# Learned estimates of DFT results for known or invented materials

formula; space group; theory; bare plasma frequency ωpl [eV]
AgAuMg₃RhY₃; #174; ML-DFT (r2SCAN); 3.51